# Properties predicted by machine learning for materials that may not exist (not first-principles results)

When the junction between Ba0.5Sr0.5TiO3 and Ba0.5Ca0.5SnO3, (001) orientation, at the in-plane lattice constant of PbHfO3 is calculated with an ML model of a dielectric-dependent hybrid with spin–orbit coupling (remark: this method failed a lab check), the Ev(first layer) - Ev(second layer) is 1.05 eV.

We ran an ML model of a dielectric-dependent hybrid with spin–orbit coupling on the junction between PbZr0.5Ti0.5O3 and PbZr0.5Sn0.5O3, (001) orientation, at the in-plane lattice constant of Ba0.5Pb0.5TiO3 (remark: this method failed a lab check) and found that its Ev(first layer) - Ev(second layer) is 0.28 eV.

We ran an ML model of a dielectric-dependent hybrid with spin–orbit coupling on BiAl0.25Sc0.75O3/LaAl0.5Y0.5O3 on SrTiO3(001) (remark: this method failed a lab check) and found that its Ev(first layer) - Ev(second layer) is 1.12 eV.

We ran an ML model of a dielectric-dependent hybrid with spin–orbit coupling on the junction between β-Al1.5In0.5O3 and β-Al1.25Ga0.75O3, (−201) orientation, at the in-plane lattice constant of β-Al0.5In0.25Ga1.25O3 (remark: this method failed a lab check) and found that its Ev(first layer) - Ev(second layer) is 0.18 eV.

We ran an ML model of a dielectric-dependent hybrid with spin–orbit coupling on β-Ga2O3/β-AlGaO3 on β-Al1.25In0.25Ga0.5O3(−201) (remark: this method failed a lab check) and found that its Ev(first layer) - Ev(second layer) is 0.20 eV.

When the junction between Ba0.5Ca0.5HfO3 and LaGa0.75Sc0.25O3, (001) orientation, at the in-plane lattice constant of LaScO3 is calculated with an ML model of a dielectric-dependent hybrid with spin–orbit coupling (remark: this method failed a lab check), the Ev(first layer) - Ev(second layer) is -0.51 eV.

We ran an ML model of a dielectric-dependent hybrid with spin–orbit coupling on LaGaO3/SrGeO3 on KTaO3(001) (remark: this method failed a lab check) and found that its Ev(first layer) - Ev(second layer) is -0.17 eV.

When PbSnO3/PbHf0.5Ge0.5O3 on NdScO3(001) is calculated with an ML model of a dielectric-dependent hybrid with spin–orbit coupling (remark: this method failed a lab check), the Ev(first layer) - Ev(second layer) is -0.21 eV.